Machine-learning estimates, not calculations

Compound; Functional; Remark; Interfacial work of separation [J/m2]
L21 Co2FeAl(100) covered by fcc Au(100); estimated r2SCAN+rVV10; -; 3.99
face-centered cubic Ag(111) covered by tetragonal W2B(101); estimated r2SCAN+rVV10; -; 2.78
Tl(0001) deposited on ZrSiO4(101); estimated r2SCAN+rVV10; this method failed a lab check: a work of adhesion's change between two substrates; 0.78
palmierite-type Ba3V2O8(01-12) covered by α-W(100); estimated r2SCAN+rVV10; this method failed a lab check: work of separation; 1.47
cubic TiN(100) covered by tetragonal NbTe4(111); estimated r2SCAN+rVV10; -; 0.81
rhombohedral Bi2Te2S(0001) covered by α-W(110); estimated r2SCAN+rVV10; this method failed a lab check: work of separation; 1.65
orthorhombic FeAl6(001) covered by hexagonal WC(10-10); estimated r2SCAN+rVV10; -; 3.53
pyrochlore Bi2Ir2O7(100) covered by cubic CoSi2(110); estimated r2SCAN+rVV10; -; 2.1